Estimated by a model fitted to DFT

MgO (space group Fm-3m), C on O's site next to interstitial Cl by surrogate HSE06 hybrid DFT -> E_bind for (C_O-Cl_i)[2-] from C_O[1-] + Cl_i[1-] (positive if bound) 0.82 eV
monoclinic hafnium oxide, defect pair of Si at the Hf position and Fe at the Hf position by ML-estimated HSE06 hybrid DFT -> E_bind for (Fe_Hf-Si_Hf)[1-] from Fe_Hf[1-] + Si_Hf[0] (positive if bound) 0.31 eV
alpha-alumina, defect pair of N at the O position and Fe at the Al position by ML-estimated HSE06 hybrid DFT -> E_bind for (Fe_Al-N_O)[4+] from Fe_Al[1+] + N_O[3+] (positive if bound) -0.02 eV
gallium nitride, defect pair of Ti at the Ga position and F at the N position by estimated HSE06 hybrid DFT -> E_bind for Fermi energy at mid-gap (positive if bound) -0.96 eV
baddeleyite (zirconia), defect pair of the O self-interstitial and Na at the Zr position by estimated HSE06 hybrid DFT -> E_bind for Fermi energy at mid-gap (positive if bound) 0.4 eV
4H-silicon carbide, defect pair of P at the C position and Cl at the Si position by estimated HSE06 hybrid DFT -> E_bind for (Cl_Si-P_C)[0] from Cl_Si[1-] + P_C[1+] (positive if bound) 1.62 eV
cubic yttrium oxide (space group No. 206), defect pair of Ta at the Y position and Sc at the Y position by ML-estimated HSE06 hybrid DFT -> E_bind for (Sc_Y-Ta_Y)[1-] from Sc_Y[1-] + Ta_Y[0] (positive if bound) 0.3 eV
bromellite (beryllium oxide), defect pair of interstitial Ni and Zr at the Be position by ML-predicted HSE06 hybrid DFT -> E_bind for (Zr_Be-Ni_i)[4-] from Zr_Be[2-] + Ni_i[2-] (positive if bound) 1.14 eV
silicon, defect pair of interstitial vanadium and Te on a lattice site by surrogate HSE06 hybrid DFT -> E_bind for (Te_Si-vanadium_i)[0] from Te_Si[0] + vanadium_i[0] (positive if bound) 0.98 eV
zinc oxide, defect pair of interstitial H and Ti at the Zn position by surrogate HSE06 hybrid DFT -> E_bind for (Ti_Zn-H_i)[2+] from Ti_Zn[1+] + H_i[1+] (positive if bound) -0.58 eV
beta-gallium oxide, defect pair of a vacancy on the Ga sublattice and Ca at the Ga position by surrogate HSE06 hybrid DFT -> E_bind for (Ca_Ga-V_Ga)[0] from Ca_Ga[1-] + V_Ga[1+] (positive if bound) 0.91 eV
carbon (space group No. 227), defect pair of interstitial O and Al on a lattice site by ML-HSE06 hybrid DFT -> E_bind for (Al_C-O_i)[3-] from Al_C[1-] + O_i[2-] (positive if bound) 0.01 eV
HZO (space group No. 7), defect pair of the Hf self-interstitial and N at the O position, an ordered alloy by estimated HSE06 hybrid DFT -> E_bind for (N_O-Hf_i)[3+] from N_O[1-] + Hf_i[4+] (positive if bound) 1.48 eV
fluorite ceria, defect pair of interstitial Li and Al at the Ce position by ML-HSE06 hybrid DFT -> E_bind for neutral defects (positive if bound) 3.44 eV
hafnium silicate (space group No. 141), defect pair of Re at the Hf position and La at the Si position by surrogate HSE06 hybrid DFT -> E_bind for (La_Si-Re_Hf)[3-] from La_Si[1-] + Re_Hf[2-] (positive if bound) 0.06 eV
tetragonal strontium titanate, defect pair of N at the O position and B at the Sr position by ML-estimated HSE06 hybrid DFT -> E_bind for (B_Sr-N_O)[4+] from B_Sr[1+] + N_O[3+] (positive if bound) 1.34 eV
germanium, defect pair of interstitial Mn and Sn on a lattice site by ML-predicted HSE06 hybrid DFT -> E_bind for (Sn_Ge-Mn_i)[0] from Sn_Ge[0] + Mn_i[0] (positive if bound) 0.07 eV
wurtzite AlN (space group P63mc), As on N's site next to C on N's site by ML-HSE06 hybrid DFT -> E_bind for neutral defects (positive if bound) 0.74 eV
2H-MoS2 (space group P63/mmc), P on Mo's site next to interstitial F by ML-predicted HSE06 hybrid DFT -> E_bind for (P_Mo-F_i)[1-] from P_Mo[0] + F_i[1-] (positive if bound) 0.2 eV
h-boron nitride, defect pair of a vacancy on the N sublattice and F at the N position by ML-predicted HSE06 hybrid DFT -> E_bind for neutral defects (positive if bound) 1.25 eV
gallium arsenide, defect pair of interstitial F and a vacancy on the As sublattice by ML-estimated HSE06 hybrid DFT -> E_bind for Fermi energy at the conduction band edge (positive if bound) 0.83 eV
gallium phosphide, defect pair of a vacancy on the Ga sublattice and As at the Ga position by estimated HSE06 hybrid DFT -> E_bind for (As_Ga-V_Ga)[3-] from As_Ga[0] + V_Ga[3-] (positive if bound) 0.29 eV
CuAu-I ordered InGaAs2 (space group P-4m2), Al on Ga's site next to W on In's site, an ordered alloy by ML-estimated HSE06 hybrid DFT -> E_bind for (Al_Ga-W_In)[3+] from Al_Ga[0] + W_In[3+] (positive if bound) -0.14 eV
beta-silicon nitride (space group No. 176), defect pair of interstitial vanadium and interstitial H by ML-estimated HSE06 hybrid DFT -> E_bind for neutral defects (positive if bound) 2.94 eV
cubic scandium oxide, defect pair of a vacancy on the O sublattice and Ta at the Sc position by ML-HSE06 hybrid DFT -> E_bind for Fermi energy at mid-gap (positive if bound) -1.1 eV
zinc-blende CdTe (space group F-43m), Si on Cd's site next to interstitial Co by ML-HSE06 hybrid DFT -> E_bind for Fermi energy at the conduction band edge (positive if bound) 0.45 eV
zinc-blende SiGe, defect pair of H at the Ge position and B at the Si position, an ordered alloy by ML-predicted HSE06 hybrid DFT -> E_bind for Fermi energy at the conduction band edge (positive if bound) -0.63 eV
low quartz (silica), defect pair of N at the O position and Be at the Si position by ML-estimated HSE06 hybrid DFT -> E_bind for Fermi energy at mid-gap (positive if bound) 0.71 eV
rhombohedral LaAlO3 (space group R-3c), S on O's site next to interstitial Li by estimated HSE06 hybrid DFT -> E_bind for (S_O-Li_i)[3+] from S_O[2+] + Li_i[1+] (positive if bound) -0.03 eV
sinoite (disilicon dinitride oxide), defect pair of Se at the N position and Cd at the Si position by ML-predicted HSE06 hybrid DFT -> E_bind for (Cd_Si-Se_N)[1+] from Cd_Si[0] + Se_N[1+] (positive if bound) 1.19 eV
bixbyite indium oxide (space group No. 206), defect pair of Se at the O position and B at the In position by estimated HSE06 hybrid DFT -> E_bind for Fermi energy at mid-gap (positive if bound) 1.63 eV
IGZO (space group No. 10), defect pair of interstitial Li and Te at the O position, an ordered alloy by ML-HSE06 hybrid DFT -> E_bind for (Te_O-Li_i)[5+] from Te_O[4+] + Li_i[1+] (positive if bound) -0.81 eV